Learned estimates of DFT results (not calculations).

Calculations on Mg3Al2Ge3O12 (C222, orthorhombic) with ML-DFT-r2SCAN (remark: without LO-TO splitting) yield a top zone-centre optical mode of 873 1/cm. Calculations on Ag2NiRuF8 (P2/m, monoclinic) with ML-r²SCAN+U (remark: without LO-TO splitting) yield a top zone-centre optical mode of 583 1/cm.